Neural-network predictions for real and hypothetical materials

Crystal & Method & Remark & Energy of formation [eV atom⁻¹] \\
\hline
amorphous As94Ti6 oxynitride with 27% N & ML-r2SCAN & a learned potential made the glass & -1.42 \\
amorphous Sb6Si8Te61Se25 & ML-r²SCAN+D3 & a learned potential made the glass & -0.01 \\
amorphous Ge$_{0.2}$As$_{0.11}$Sb$_{0.3}$Se$_{0.39}$ & ML-r²SCAN+D3 & a learned potential made the glass & -0.06 \\
amorphous Si$_{0.05}$As$_{0.4}$Se$_{0.55}$ & ML-r²SCAN+D3 & a learned potential made the glass & -0.07 \\